Surrogate-model predictions

According to ML-predicted r2SCAN+rVV10, a film of antifluorite Ir2P(111) on orthorhombic Ca2SiO4(100) (remark: this method failed a lab check: work of separation) has a work of separation W_sep of 0.83 J/m^2.